Estimated by a model fitted to DFT

formula & symmetry & system & theory & remark & result \\
\hline
4H-SiC & P63mc & gallium-on-silicon substitution complexed with a magnesium-on-carbon substitution (GaSi–MgC) & surrogate HSE06 & shallow levels aren't counted & transition level above valence band (0/-1) 1.63 eV \\
monoclinic ZrO2 & P21/c & niobium-on-zirconium substitution complexed with a niobium-on-zirconium substitution (NbZr–NbZr) & ML-predicted HSE06 & shallow levels aren't counted & transition level above valence band (-1/-2) 4.68 eV \\